Surrogate-model predictions for materials that may not exist (not simulated directly).

Q: What does ML-r2SCAN and r2SCAN+rVV10 give for Ga<sub>4</sub>Ge<sub>8</sub>Se<sub>3</sub>S<sub>11</sub> (Pmm2)?
A: The static relative permittivity is 24.9.

Q: What does ML-r2SCAN and r2SCAN+rVV10 give for Ba3La2UAs6 (C2/m)?
A: The static relative permittivity is 27.0.

Task: estimate the ML-DFT-r2SCAN result for MgGe<sub>2</sub>Se<sub>5</sub> (P-1).
Answer: static relative permittivity 10.5

Q: What does ML-r2SCAN and r2SCAN+rVV10 give for Al2Sn4O11 (P-1)?
A: The static relative permittivity is 9.6.

Task: estimate the ML-r2SCAN and HSE06 result for AgCu(SO4)F (C2/c).
Answer: static relative permittivity 8.8

Task: estimate the ML-r2SCAN+U and HSE06 result for BeF<sub>2</sub> (P4<sub>2</sub>/mnm).
Answer: static relative permittivity 4.50

Q: What does ML-DFT-r2SCAN give for LuYO3 (C2)?
A: The static relative permittivity is 12.9.

Task: estimate the ML-r2SCAN+U and HSE06 result for GdSc<sub>3</sub>O<sub>6</sub> (P6<sub>3</sub>/m).
Answer: static relative permittivity 17.2

Q: What does ML-r2SCANh give for Li<sub>2</sub>SrTi<sub>10</sub>O<sub>22</sub> (Cm)?
A: The static relative permittivity is 31.3.

Task: estimate the ML-r2SCAN+rVV10 and HSE06 result for HfCl<sub>4</sub> (I4<sub>1</sub>/amd).
Answer: static relative permittivity 7.1

Task: estimate the ML-DFT-r2SCAN result for BaTm6Ge7O24 (P21/m).
Answer: static relative permittivity 10.4

Q: What does ML-DFT-r2SCAN give for CuPd<sub>2</sub>O<sub>5</sub> (C2/c)?
A: The static relative permittivity is 18.3.

Task: estimate the ML-r2SCAN+U and HSE06 result for CoSe<sub>6</sub>I<sub>2</sub>Br<sub>2</sub>O<sub>6</sub> (Cm).
Answer: static relative permittivity 11.5

Task: estimate the ML-r2SCAN+U and HSE06 result for Na<sub>5</sub>Co<sub>3</sub>F<sub>14</sub> (P-1).
Answer: static relative permittivity 7.8

Task: estimate the ML-r2SCAN and r2SCAN+rVV10 result for Na<sub>3</sub>MnTlAg<sub>3</sub>F<sub>13</sub> (P1).
Answer: static relative permittivity 8.0

Task: estimate the ML-r2SCAN and HSE06 result for BaP<sub>2</sub>O<sub>6</sub> (P2<sub>1</sub>2<sub>1</sub>2<sub>1</sub>).
Answer: static relative permittivity 7.6

Q: What does ML-r2SCAN0 give for Cs<sub>2</sub>La<sub>2</sub>BiO<sub>8</sub> (C2/c)?
A: The static relative permittivity is 11.6.

Q: What does ML-r2SCAN and r2SCAN+rVV10 give for C<sub>3</sub>H<sub>7</sub>BaN<sub>3</sub>O<sub>3</sub>S<sub>3</sub> (P2<sub>1</sub>/c)?
A: The static relative permittivity is 6.43.

Task: estimate the ML-DFT-r2SCAN result for Dy<sub>2</sub>Ti<sub>4</sub>O<sub>11</sub> (C2/c).
Answer: static relative permittivity 27.8

Task: estimate the ML-DFT-r2SCAN result for Ra<sub>2</sub>GaSbO<sub>6</sub> (P2<sub>1</sub>/c).
Answer: static relative permittivity 20.9

Task: estimate the ML-DFT-r2SCAN result for Li4Zn6SiAg2Ge2O15 (P1).
Answer: static relative permittivity 8.5

Task: estimate the ML-DFT-r2SCAN result for Mg<sub>4</sub>SiGeSe<sub>8</sub> (P1).
Answer: static relative permittivity 8.3

Task: estimate the ML-r2SCAN+U and HSE06 result for Cu<sub>2</sub>NiMoO<sub>6</sub> (I4/m).
Answer: static relative permittivity 18.8

Q: What does ML-r2SCANh give for In<sub>2</sub>AlN<sub>3</sub> (Cmc2<sub>1</sub>)?
A: The static relative permittivity is 10.4.